Surrogate-model predictions

Compound	Method	Remark	Work of interfacial separation [J/m²]
film of HfSi(110) [Pnma] on ErNiSb(110) [F4̄3m]	ML-estimated r2SCAN+rVV10	this method failed a lab check: work of separation	2.32
film of LuS(100) [Fm3̄m] on Ta₂N(0001) [P3̄1m]	ML-estimated r2SCAN+rVV10	-	2.83
film of TaP(001) [I4₁md] on Y₂BiO₂(103) [I4/mmm]	ML-estimated r2SCAN+rVV10	-	2.98
film of Pt₂Ge(112̄1) [P6̄2m] on SrPd₂(111) [Fd3̄m]	ML-estimated r2SCAN+rVV10	-	2.49